Machine-learning estimates, not calculations

wurtzite GaN, nearest-neighbor pair of a vacant Ga site and Cl replacing a N atom by ML-estimated HSE06 (remark: shallow levels aren't counted) => location of ε(+2/+1) above the valence band edge 0.46 eV
rhombohedral LaAlO3, nearest-neighbor pair of Zn on the Al site and S replacing an O atom by ML-predicted HSE06 (remark: shallow levels aren't counted) => +3/+1 ionization level above the VBM 1.38 eV
fluorite CaF2, +3 state of Ga atom at an interstitial site by surrogate HSE06 => rate-limiting migration barrier 1.81 eV
zinc-blende GaSb, Ti on the Ga site paired with a Ga vacancy with charge +2 by estimated HSE06 => hopping barrier for long-range diffusion 1.74 eV
monoclinic ZrO2 (P21/c), La_Zr-O_i complex by ML-predicted HSE06 (remark: shallow levels aren't counted) => +2/+1 charge-state transition energy above the VBM 0.56 eV
Cu2O, Ta interstitial carrying total charge +4, cuprite by ML-estimated HSE06 => migration energy 1.02 eV
wurtzite AlN, As_Al-H_i complex by ML-predicted HSE06 => energy gain upon As_Al(0) + H_i(+1) → As_Al–H_i(+1) 2.03 eV
β-Si3N4, nearest-neighbor pair of a Ca_Si substitution and substitutional arsenic on the nitrogen sublattice by surrogate HSE06 => E_B (neutral) 2.89 eV
bixbyite In2O3, nearest-neighbor pair of an extra, interstitial lithium atom and substitutional niobium on the indium sublattice by estimated HSE06 => binding energy at E_F = mid-gap -0.61 eV
zinc-blende InP (F-43m), La_In-V_P pair by estimated HSE06 => binding energy (positive if they attract) (between neutral defects) 0.62 eV
zincite (ZnO), substitutional Si on the Zn sublattice next to a Mn interstitial by surrogate HSE06 (remark: shallow levels aren't counted) => (+2/+1) level measured from the valence band maximum 2.28 eV
zinc-blende CdTe, Ni_i-O_i complex by ML-estimated HSE06 (remark: shallow levels aren't counted) => energy of the +2/+1 transition above the valence band top 0.38 eV
bulk hexagonal BN, Na in place of one B atom beside La in place of one B atom by ML-predicted HSE06 => binding energy for E_F pinned at mid-gap 1.69 eV
hexagonal La2O3 (P-3m1), first-neighbour pair formed by a single Ba atom replacing La and Ca on the La sublattice by estimated HSE06 (remark: shallow levels aren't counted) => transition level for 0/-2 relative to the VBM 0.96 eV
α-Al2O3 (R-3c), S substituting for O with Sn at a site normally held by Al as its nearest neighbour by ML-HSE06 (remark: shallow levels aren't counted) => +5/+3 thermodynamic level (from VBM) 0.09 eV
α-quartz SiO2 (P3221), Te-on-O substitution adjacent to P substituting for O by estimated HSE06 (remark: shallow levels aren't counted) => +1/0 level relative to the VBM 3.69 eV